Formula  Symmetry  Method  Average linear thermal expansion coefficient at 300 K [×10⁻⁶ K⁻¹]
Tb5Ge3B  P63/mcm  ML-r2SCAN meta-GGA  11.3